Estimates from a network trained on simulations for known or invented materials

Crystal & Symmetry & Method & Remark & Result \\
\hline
RuRhZnSi & F$\bar{4}$3m & ML-r2SCAN meta-GGA & probably metallic, and in good metals electrons carry most of the heat & minimum lattice thermal conductivity 1.33 W/(m K) \\
LaSn$_{2}$C & Pmma & ML-r2SCAN meta-GGA & - & density 6.35 g/cm³ \\
Zn$_{2}$Mn$_{3}$O$_{8}$ & P6$_{3}$mc & ML-r²SCAN+U and HSE06 & - & total infrared intensity 11438 km/mol \\
BaPtSi & P2$_{1}$3 & ML-r2SCAN meta-GGA & - & widest phonon gap 125 cm-1 \\
CsLiThCl$_{6}$ & P$\bar{3}$1c & ML-r²SCAN + spin-orbit coupling & - & conduction spin splitting 0.0 meV \\
amorphous Sn$_{17.6}$Zn$_{14.5}$Hf$_{6.1}$O$_{61.8}$ & - & ML-r²SCAN+rVV10 & a learned potential made the glass & mean coordination of the cations 5.42 \\
HfSn$_{2}$Bi$_{5}$Pd$_{2}$Pt$_{3}$ & I$\bar{4}$ & ML-r2SCAN meta-GGA & - & reflectance (450 nm) 57.2 % \\
Y$_{6}$B$_{4}$C$_{5}$ & P$\bar{3}$m1 & ML-r2SCAN meta-GGA & - & cohesive energy 6.50 eV/atom \\